{"formula": "MgS0.4375Te0.5625/Hg0.1875Mg0.8125S0.4375Te0.5625 heterojunction, (110) orientation, at the in-plane lattice constant of GaSb", "xc": "ML-HSE06 + spin-orbit coupling", "remark": "this method failed a lab check", "conduction-band offset (Hg0.1875Mg0.8125S0.4375Te0.5625 minus MgS0.4375Te0.5625) [eV]": -0.61}
{"formula": "GaN/HgTe heterojunction, (0001) orientation, at the in-plane lattice constant of In0.0625Ga0.9375N", "xc": "ML-HSE06 + spin-orbit coupling", "remark": "this method failed a lab check", "conduction-band offset (HgTe minus GaN) [eV]": -1.03}
{"formula": "Zn0.25Cd0.75S0.5Se0.5/In0.6875Al0.3125As0.625P0.375 heterojunction, (001) orientation, at the in-plane lattice constant of In0.25Al0.75As", "xc": "ML-HSE06 + spin-orbit coupling", "remark": "this method failed a lab check", "conduction-band offset (In0.6875Al0.3125As0.625P0.375 minus Zn0.25Cd0.75S0.5Se0.5) [eV]": 0.41}
{"formula": "GaAs0.1875Sb0.8125/AlAs0.5Sb0.5 heterojunction, (001) orientation, at the in-plane lattice constant of GaSb", "xc": "ML-HSE06 + spin-orbit coupling", "remark": "this method failed a lab check", "conduction-band offset (AlAs0.5Sb0.5 minus GaAs0.1875Sb0.8125) [eV]": 0.36}